Calculated results with some random noise added

Task: estimate the approximate HSE06 result for a complex of F on the C site and a Ti_Si substitution in 4H-SiC.
Answer: neutral complex dissociation energy 2.13 eV

Q: What does approximate HSE06 give for the nearest-neighbour configuration of the As_N substitutional defect and Sc substituting for Ga in wurtzite GaN?
A: The binding energy of the pair in charge state +2 is -0.18 eV.

Task: estimate the approximate HSE06 result for C on Si's site next to interstitial Cu in diamond cubic Si in Fd-3m (remark: C_Si–Cu_i(0) is lower with its parts further apart).
Answer: neutral-state association energy -0.45 eV

Q: What does approximate HSE06 give for the N_O-Sn_Si pair in α-quartz SiO2?
A: The binding energy (positive if they attract) (Fermi level at mid-gap) is 0.56 eV.

Q: What does approximate HSE06 give for the first-neighbour pair formed by H at an interstitial site and a vacant O site in monoclinic ZrO2 (remark: the atom fills the vacancy)?
A: The pair binding energy at total charge 0 is 1.74 eV.

Task: estimate the approximate HSE06 result for a nearest-neighbor pair of selenium at an arsenic site and carbon replacing an arsenic atom in zinc-blende GaAs.
Answer: binding energy for all-neutral constituents 1.61 eV

Q: What does approximate HSE06 give for Be on Ga's site next to S on O's site in β-Ga2O3?
A: The equilibrium binding energy at mid-gap is 0.52 eV.

Task: estimate the approximate HSE06 result for the Al vacancy as a nearest neighbour of one Cl atom in place of a host O atom in sapphire (Al2O3) (remark: Cl_O–v_Al can rearrange into a lower defect; v_Al can rearrange into a lower defect).
Answer: energy gain upon Cl_O(+1) + v_Al(-1) → Cl_O–v_Al(0) 3.36 eV

Task: estimate the approximate HSE06 result for a Li interstitial beside Sn substituting for Hf in monoclinic HfO2.
Answer: complex binding energy, Sn_Hf(-2) + Li_i(+1) → Sn_Hf–Li_i(-1) 0.85 eV

Q: What does approximate HSE06 give for In on Zn's site next to Li on Zn's site in wurtzite ZnO (remark: a level of Li_Zn(0) may be missing; Li_Zn probably holds its hole too weakly here)?
A: The binding energy at E_F = the valence band's top is 0.56 eV.

Q: What does approximate HSE06 give for the Hf-on-In substitution with Mo on the In sublattice as its nearest neighbour in bixbyite In2O3?
A: The binding energy with pair and constituents neutral is -0.76 eV.

Q: What does approximate HSE06 give for substitutional Si on the La sublattice paired with a H_i interstitial in hexagonal La2O3?
A: The binding energy for all-neutral constituents is 2.8 eV.

Q: What does approximate HSE06 give for a complex of an empty N lattice site and C substituting for B at nearest-neighbour separation in bulk hexagonal BN (remark: C_B–v_N can rearrange into a lower defect)?
A: The binding energy (positive if they attract) (C_B(-1) + v_N(-1) → C_B–v_N(-2)) is 4.18 eV.

Task: estimate the approximate HSE06 result for As on Te's site next to As on Te's site in zinc-blende CdTe in F-43m (remark: the host may rearrange around As_Te(+1)).
Answer: binding energy associated with As_Te(+1) + As_Te(+1) → As_Te–As_Te(+2) 1.2 eV

Q: What does approximate HSE06 give for the nearest-neighbour pair of Ga substituting for Sn and Ga substituting for Sn in rutile SnO2 in P42/mnm?
A: The pair binding energy (Ga_Sn(0) + Ga_Sn(0) → Ga_Sn–Ga_Sn(0)) is 0.33 eV.

Q: What does approximate HSE06 give for the Sn_In-Sn_In complex in CuAu-I ordered InGaAs2 (an ordered alloy) (remark: Sn_In–Sn_In(+2) can rearrange into a lower defect)?
A: The binding energy (positive if they attract) (Sn_In(+1) + Sn_In(+1) → Sn_In–Sn_In(+2)) is -0.42 eV.

Q: What does approximate HSE06 give for the V_N defect paired with one Hf atom in place of a host Al atom at nearest-neighbour distance in wurtzite AlN?
A: The charge-conserving binding energy for Hf_Al(+1) + v_N(+2) → Hf_Al–v_N(+3) is -0.94 eV.

Task: estimate the approximate HSE06 result for Se on S's site next to a vacancy of S in 2H-MoS2 in P63/mmc.
Answer: defect-pair binding energy for Se_S(0) + v_S(0) → Se_S–v_S(0) 0.23 eV

Q: What does approximate HSE06 give for the La_Zr-P_Si pair in zircon-type ZrSiO4?
A: The binding energy evaluated at the valence band's top is 0.31 eV.

Q: What does approximate HSE06 give for a single P atom replacing C adjacent to Sn substituting for C in C in Fd-3m?
A: The energy released by the reaction P_C(+1) + Sn_C(0) → P_C–Sn_C(+1) is -2.55 eV.

Q: What does approximate HSE06 give for a H_i interstitial beside a vacant Ga site in cubic GaP (remark: v_Ga can rearrange into a lower defect)?
A: The binding energy in the neutral charge state is 3.19 eV.

Q: What does approximate HSE06 give for Mo at a site normally held by W adjacent to a single C atom replacing S in 2H-WS2 in P63/mmc?
A: The defect-pair binding energy for C_S(0) + Mo_W(0) → C_S–Mo_W(0) is 0.2 eV.

Q: What does approximate HSE06 give for a vacancy of Si next to a vacancy of Si in SiGe, ordered as zinc blende (the real alloy is random) (remark: v_Si–v_Si(-2) can rearrange into a lower defect; v_Si–v_Si can rearrange into a lower defect)?
A: The complex binding energy for total charge -2 is 0.19 eV.

Q: What does approximate HSE06 give for a vacancy on the oxygen site beside hafnium on the aluminum site in rhombohedral LaAlO3 in R-3c?
A: The fixed-charge binding energy for Hf_Al(+1) + v_O(0) + 2 e⁻ → Hf_Al–v_O(-1) is 0.52 eV.